Values estimated by a neural network for possibly hypothetical materials (not calculations):

ZnₓCd₁₋ₓSe (x = 0.6875)/Zn₀.₇₅Mg₀.₂₅Se₀.₆₈₇₅Te₀.₃₁₂₅ heterostructure on Zn₀.₇₅Cd₀.₂₅Se(001) | ML-HSE06 with spin–orbit coupling (remark: this method failed a lab check) | valence-band offset (first layer minus the second layer) -0.35 eV
InₓGa₁₋ₓP (x = 0.375)/In₀.₀₆₂₅Al₀.₈₁₂₅Ga₀.₁₂₅P heterostructure on GaP(001) | ML-HSE06 with spin–orbit coupling (remark: this method failed a lab check) | valence-band offset (first layer minus the second layer) 0.60 eV
InₓAl₁₋ₓP (x = 0.6875)/Zn₀.₄₃₇₅Cd₀.₀₆₂₅Mg₀.₅S₀.₂₅Se₀.₅Te₀.₂₅ heterostructure on InAs(110) | ML-HSE06 with spin–orbit coupling (remark: this method failed a lab check) | valence-band offset (first layer minus the second layer) 0.46 eV
AlSb/Al0.1875Ga0.8125As0.125Sb0.875 on In0.125Al0.875As(001) | ML-HSE06 with spin–orbit coupling (remark: this method failed a lab check) | valence-band offset (first layer minus the second layer) -0.27 eV